Estimated by a model fitted to DFT

Q: What does ML-HSE06 give for one Ca atom in place of a host In atom and Sc on the In sublattice side by side in bixbyite In2O3?
A: The binding energy of the 0 complex is 0.34 eV.

Q: What does estimated HSE06 give for a nearest-neighbor pair of niobium at a silicon site and a lutetium atom occupying a hafnium site in zircon-type HfSiO4?
A: The binding energy (positive if they attract) (Fermi level at the valence band's top) is 0.15 eV.

Task: estimate the ML-HSE06 result for a single Cd atom replacing Hf with an extra F atom between lattice sites as its nearest neighbour in m-HfO2.
Answer: binding energy for Cd_Hf(-2) + F_i(-1) → Cd_Hf–F_i(-3) -0.08 eV

Task: estimate the estimated HSE06 result for Y occupying one Al site in the first coordination shell of a single Ga atom replacing N in wurtzite AlN.
Answer: binding energy for Ga_N(+4) + Y_Al(0) → Ga_N–Y_Al(+4) 0.94 eV

Q: What does estimated HSE06 give for the Ga_Si-Co_i complex in 4H-SiC?
A: The association energy for Ga_Si(-1) + Co_i(+1) → Ga_Si–Co_i(0) is 0.75 eV.

Q: What does surrogate HSE06 give for substitutional P on the Si site and an extra Na atom between lattice sites on neighbouring sites in silicon?
A: The binding energy (attraction positive) for P_Si(+1) + Na_i(+1) → P_Si–Na_i(+2) is -0.54 eV.

Q: What does ML-predicted HSE06 give for the 1NN complex of Ti occupying one B site with Zr at a site normally held by B in bulk hexagonal BN?
A: The complex binding energy, Ti_B(0) + Zr_B(0) → Ti_B–Zr_B(0) is 1.37 eV.

Task: estimate the ML-predicted HSE06 result for substitutional Re on the Al sublattice next to an extra, interstitial Ni atom in α-Al2O3 (R-3c).
Answer: pair binding energy at total charge +3 -0.66 eV